## InAlAs (In content 50%)/In<sub>0.375</sub>Al<sub>0.5625</sub>Ga<sub>0.0625</sub>As<sub>0.75</sub>P<sub>0.25</sub> heterojunction, (001) orientation, at the in-plane lattice constant of GaAs
ML-HSE06 + spin-orbit coupling results
remark: this method failed a lab check
valence band offset of In<sub>0.5</sub>Al<sub>0.5</sub>As with respect to In<sub>0.375</sub>Al<sub>0.5625</sub>Ga<sub>0.0625</sub>As<sub>0.75</sub>P<sub>0.25</sub>: 0.2 eV

## Si0.75Ge0.15625Sn0.09375/In0.125Ga0.875P on AlAs0.6875Sb0.3125(110)
ML-HSE06 + spin-orbit coupling results
remark: this method failed a lab check
valence band offset of Si<sub>0.75</sub>Ge<sub>0.15625</sub>Sn<sub>0.09375</sub> with respect to In<sub>0.125</sub>Ga<sub>0.875</sub>P: 0.4 eV

## non-crystalline Si₀.₆₉Sb₀.₂₈Te₀.₀₃
ML-r2SCAN with HSE06's shift results
remark: a learned potential made the glass; this method failed a lab check
estimated E<sub>g</sub> (Tauc): 0.7 eV

## amorphous Si–La–O–N (40.8 at.% Si, 1.7 at.% La, 4 at.% O and 53.5 at.% N)
ML-r2SCAN+rVV10 results
remark: a learned potential made the glass
gravimetric density: 3.2 g/cm^3

## Sr3P4O13 [P-1]
ML-r2SCAN results
electronic dielectric constant: 2.6

## LuHg<sub>5</sub> (010) [Cmmm, No. 65]
ML-r2SCAN results
electron work function: 3.9 eV

## amorphous Mg–Si–O–N (35.6 at.% Mg, 12.5 at.% Si, 34.8 at.% O and 17.1 at.% N)
an ML model of a learned potential results
specific mass: 2.9 g/cm^3

## Sr<sub>3</sub>W in contact with amorphous Al<sub>2</sub>O<sub>3</sub>
ML-r2SCAN results
remark: a learned potential made the glass
W<sub>sep</sub> (unrelaxed): 2.5 J m-2

## SrNiCuAl5 [Imm2]
ML-r2SCAN results
E<sub>form</sub>: -0.4 eV atom⁻¹

## Fe<sub>7</sub>Ni [Im-3m, No. 229], Ni and Fe on each other's sites, charge: 0
ML-r2SCAN results
formation energy of a pair of neighbouring anti-site defects: -0.1 eV

## LiSc<sub>2</sub>V<sub>4</sub>Si<sub>8</sub>O<sub>24</sub> [R-3m, No. 166]
ML-r2SCAN results
estimated electronic band gap: 0.0 eV

## amorphous Si60B23La17 oxide
ML-r2SCAN+rVV10 results
remark: a learned potential made the glass
per-atom formation energy: -3.0 eV atom⁻¹